Learned estimates of DFT results for known or invented materials

ML-r²SCAN+rVV10 run on LaY3S6 in Fd-3m finished: formation enthalpy = -2.42 eV/atom
ML-r²SCAN+rVV10 run on Sc2AuGa in Fm-3m, (111) surface finished: E_vac − EF = 3.38 eV
ML-r2SCAN run on LaPt5Ge2 in I4/mmm, neutral Ge vacancy, Ge-rich finished: energy of formation = 0.28 eV
ML-r2SCAN run on IrOs/hafnium oxide interface, with 4.5 interfacial O atoms per nm² (remark: a learned potential made the glass; this method failed a lab check) finished: WF_eff = 5.26 eV
ML-HSE06 + SOC run on junction between zinc selenide and Zn0.4375Mg0.5625S0.6875Te0.3125, strained to GaAs (110) (remark: this method failed a lab check) finished: valence band offset ΔEv (positive if lower in Zn0.4375Mg0.5625S0.6875Te0.3125) = -0.16 eV
ML-r2SCAN run on MgSrO2 in P2_1 finished: direction-averaged phonon thermal conductivity of the isotopically pure crystal at 300 K from the Boltzmann transport equation with r2SCAN = 4.0 W m-1 K-1
ML-r²SCAN+U run on RbNiCr2O8 in Cm finished: compression modulus = 32.3 GPa
ML-r²SCAN+rVV10 run on praseodymium aluminate (0001) on top of CaPdF6(01-12) (remark: this method failed a lab check) finished: work per unit area to separate the interface into two free surfaces = 1.15 J/m2
ML-RPBE run on Sc4TaGe3 (101) in I4/mcm finished: RPBE-calculated oxygen adsorption energy ΔE_O* = -3.19 eV
ML-r2SCAN run on amorphous As49Si37Zn14 oxide (remark: a learned potential made the glass) finished: total dielectric constant (electronic + ionic) = 6.33
ML-r2SCAN run on SrSn(PO4)2 (10-1) in C2/c finished: E_surf = 0.77 J/m2
ML-HSE06 run on ScW2N4 in P-3m1 finished: predicted band gap Eg = 0.00 eV
ML-r2SCAN run on crystalline TiZr on amorphous SiO2 (remark: a learned potential made the glass; this method failed a lab check) finished: WF_eff = 3.60 eV
ML-r2SCAN run on scandium mononitride in F-43m, Sc–N exchange defect, charge: 0 finished: swap energy ΔE_swap for two nearby atoms = 11.69 eV
ML-r2SCAN run on V2GaSn (210) in F-43m finished: E_surf = 1.09 J/m2
ML-r2SCAN run on ZrTaIr2SnSb in P-4m2 finished: predicted band gap Eg = 1.07 eV
ML-r2SCAN run on W2Ru (101) in I4/mcm finished: E_vac − EF = 4.49 eV
ML-r²SCAN+rVV10 run on TlCaSCl in R3m (remark: without LO-TO splitting) finished: top zone-centre optical mode = 258 1/cm
ML-r2SCAN run on amorphous (Al2O3)0.73(SiO2)0.198(Na2O)0.072 (remark: a learned potential made the glass) finished: total dielectric constant (electronic + ionic) = 7.8
ML-r²SCAN+rVV10 run on amorphous (Ga2O3)0.268(In2O3)0.181(SnO2)0.348(ZnO)0.203 (remark: a learned potential made the glass) finished: formation energy relative to the pure elements = -1.83 eV/atom
ML-r²SCAN+rVV10 run on aluminum(001) on graphite-type carbon(0001) (remark: this method failed a lab check) finished: reversible work per unit area to separate the interface into two free surfaces = 0.33 J/m2
ML-r2SCAN run on Y6Mg4Ag7PtAu6 in P4/mmm finished: predicted band gap Eg = 0.00 eV
ML-r²SCAN+rVV10 run on amorphous (ZrO2)0.679(La2O3)0.154(Ga2O3)0.128(SiO2)0.038 (remark: a learned potential made the glass) finished: formation energy relative to the pure elements = -3.40 eV/atom
ML-r2SCAN run on film of YIr2 on β-Ga2O3(-201) finished: energy per unit interface area = -1.45 J/m2
ML-HSE06 + SOC run on In0.1875Al0.8125N/Al0.25Ga0.75N on Al0.1875Ga0.8125N(0001) (remark: this method failed a lab check) finished: conduction band offset ΔEc (positive if lower in In0.1875Al0.8125N) = -0.02 eV
an ML model of the study of a defect (r²SCAN, against HSE06's band edges) run on Sn3GeO8 in Immm, N on O's site (remark: further charges may be stable) finished: energy of formation of the defect with the Fermi energy at the gap centre, in the growth limit that favours it = 2.67 eV
ML-r2SCAN run on La4Re3Se in P2/c finished: formation enthalpy = -0.59 eV/atom
ML-HSE06 + SOC run on junction between silicon and Al0.125Ga0.875As0.75P0.25, strained to GaAs (001) (remark: this method failed a lab check) finished: conduction band offset ΔEc (positive if lower in Si) = 0.80 eV
ML-r²SCAN+rVV10 with HSE06 band edges run on kesterite Ag2ZnSnTe4, Te vacancy, growth conditions giving the lowest defect formation energy (remark: further charges may be stable) finished: defect formation energy with EF halfway between the VBM and CBM = 1.61 eV
ML-r2SCAN run on NaTlTa2O7 in Imma (remark: without LO-TO splitting) finished: top zone-centre optical mode = 904 1/cm
ML-r2SCAN run on Cs4BeBiAs in P2_1/m finished: electronic dielectric permittivity εel (r2SCAN meta-GGA) = 5.48
ML-r2SCAN run on La4Pd3Ga in Pmm2 finished: formation enthalpy = -0.78 eV/atom